Fm-3m ScSb (100)/Fm-3m CaS (100) was studied in ML-r2SCAN+rVV10 with HSE06 band edges (remark: this method failed a lab check), where its n-type barrier height equals 1.23 eV.
Within ML-HSE, Ho5Ni2O12 (C2/m) (remark: 4f levels left out) is found to have an estimated band-gap energy of 1.39 eV.